Estimated by a model fitted to DFT

surrogate HSE run on monoclinic ZrO2 (P21/c), Ba on Zr's site next to Nb on Zr's site (remark: shallow levels aren't counted) finished: ε(3−/2−) − E_v = 4.86 eV
estimated HSE run on monoclinic hafnium dioxide (#14), (Cu_i–Ag_Hf) defect complex (remark: shallow levels aren't counted) finished: ε(4−/2−) − E_v = 5.48 eV